This document contains no calculations or measurements, only machine-learned estimates of what each named method would give. Some random noise has been added.

This section concerns Ge with the Hf_Ge substitutional defect sitting right next to the Mn_i defect, whose pair binding energy (neutral charge states, negative if unbound) in ML-HSE06 is 1.6 eV.
Method: ML-HSE06; property: binding energy (cost of moving the two defects far apart, all species neutral); structure: Mg substituting for Ge with one B atom in an interstitial position as its nearest neighbour in SiGe (F-43m); value: 4.3 eV.
Estimated pair binding energy (energy of the isolated neutral defects minus that of the neutral pair) for one C atom in place of a host N atom adjacent to the Cl_N substitutional defect in wurtzite GaN (ML-HSE06): 3.5 eV.
The ML-HSE06 data give the binding energy (energy released when two neutral defects form a neutral pair) for an interstitial Hf atom adjacent to the Na_Ga substitutional defect in β-Ga2O3 as about 7.42 eV.
Evaluating the relaxed interfacial work of separation for the Sn(100)/SiO2(111) (α-cristobalite structure) interface after the addition of Zr impurities at 1.2e15 cm⁻² (remark: this method failed a lab check: a work of adhesion's change between two substrates) with ML-r2SCAN+rVV10 gives about 1.86 J/m2.
Based on ML-r2SCAN, the segregation energy per dopant atom for a single Nb interstitial at the interface of ZrVSi on Si(001) (remark: an idealized interface) is estimated at -1.8 eV.
In the case of In(101) in contact with C49-type ZrSi2(001) across an interface containing Cl at 12.8 atoms per nm² (remark: not checked against measurements), the relaxed work of separation (cost per unit area of detaching the film, with the impurity on the more favourable face) from ML-r2SCAN is 0.6 J/m2.
The ML-r2SCAN result for the best-site segregation energy of an extra Fe atom between lattice sites at the buried interface of Pt3In (relaxed from COD 9009698)-covered Si(001) (remark: an idealized interface) is about -1.36 eV.
What does ML-r2SCAN+rVV10 give for the work of adhesion (energy per area to part the interface into relaxed surfaces, leaving the impurity where the energy is lower) of CuZn(110) on CuAl2-type Ni2B(101) with H at 11.5 atoms per nm² where the two meet (remark: this method has passed no lab check, and failed one on pairs that react)? about 2.1 J/m2.
Q: What is the ML-r2SCAN interfacial dopant segregation energy for one Ti atom in an interstitial position in the interfacial region of Ni5Ga3/Si(001) (remark: an idealized interface)? A: about -1.6 eV.
The defect-pair binding energy that ML-HSE06 assigns to the centre in fluorite CaF2 resulting from the capture of an interstitial Ru atom by an empty Ca lattice site (remark: all defects neutral) is 10.20 eV.
Estimated pairwise binding energy for substitutional La on the Y site paired with B at an interstitial site at nearest-neighbour distance in Y2O3 (Ia-3) (remark: all defects neutral) (ML-HSE06): 0.86 eV.
Within ML-r2SCAN, the bulk-to-interface transfer energy (dopant energy at the best interface site minus that in the semiconductor) for an interstitial Zn atom at the Si(001) face beneath a layer of MoN (remark: an idealized interface) comes to -1.5 eV.
Q: What is the ML-r2SCAN+rVV10 work of adhesion (energy per area to part the interface into relaxed surfaces, leaving the impurity where the energy is lower) for Au(111) in contact with MnP-type PdSi(111) across an interface containing 13.5 atoms of Cr per square nanometre (remark: this method has passed no lab check, and failed one on pairs that react)? A: about 3.4 J/m².
According to ML-r2SCAN+rVV10, the film-substrate work of separation (including relaxation, with the impurity remaining on the surface where it is more stable) for the Ni(001)-on-rutile-type RuO2(110) interface carrying 7.7e14 atoms/cm² of Cl (remark: this method has passed no lab check, and failed one on pairs that react) equals 0.26 J/m².
For bulk 2H-WSe2 in which the Se vacancy has captured one Sc atom in an interstitial position, ML-HSE06 gives the complex binding energy (sum of the two neutral formation energies minus that of the neutral pair) as 1.90 eV.
ML-HSE06 predicts the binding energy (drop in energy from two distant neutral defects to one neutral pair) for the V_Se defect next to Pt on the Mo sublattice in monolayer MoSe2 to be about 2.7 eV.
